These calculated values have been blurred a little, so none is exact.

In this work, the diffusion barrier in the (0 0 1) plane (upper limit) for diffusion of interstitial magnesium in monoclinic IGZO (P2/m, #10, ordered crystalline, doubly positive) at the approximate r2SCAN level is 1.9 eV.
Question: For vacancy-assisted diffusion of substitutional arsenic on silicon sites in hexagonal silicon carbide (P63mc, #186, 4H, doubly negative, unpaired electrons: 1), what is the upper bound to the energy barrier for migration in three dimensions in approximate r2SCAN? Answer: about 3.89 eV.
The table lists the approximate r2SCAN diffusion barrier in the (0 1 0) plane (upper limit) for Mn migration by the interstitial mechanism in HfO2 (Pca21, polar orthorhombic, charge +3, unpaired electrons: 4) (remark: r2SCAN's barrier changed by +0.44 eV from the smaller supercell to the larger, so it may not be converged in the cell's size) as 2.64 eV.
If approximate r2SCAN is used for Ge migration by the interstitial mechanism in SnO (P4/nmm, tetragonal, charge 0), the resulting upper bound to the energy barrier for migration in three dimensions is about 1.14 eV.
